# ML estimates (not calculations)

- SrBi2Al2O7 [R32, No. 155]: ML-GW (G0W0 from r²SCAN) estimated energy gap 5.49 eV